Learned estimates of DFT results for materials that may not exist

Q: What does ML-r²SCAN give for LaPtSi2 (Cmcm)?
A: The shear sound velocity is 2.83 km s⁻¹.